# Approximate values from a learned model for real and hypothetical materials (not simulated directly)

At the ML-r2SCAN+U shifted to the HSE06 gap level, tetragonal Ag4CaF6 in P4/mnc shows an onset of direct absorption at 10 per μm of 5.1 eV.

At the ML-r²SCAN level, monoclinic Sr2La3YMg3Sb3 in Cc shows an absorption of a small sphere in water (700 to 1350 nm) of 7.1 μm²/μm³.

According to ML-r²SCAN, orthorhombic Au2GaH2 in Immm has a permittivity at 633 nm (ε2) of 11.

At the ML-r²SCAN level, orthorhombic PdPtSe2 in Pmmm shows a Debye temperature of the mean phonon frequency of 317 K.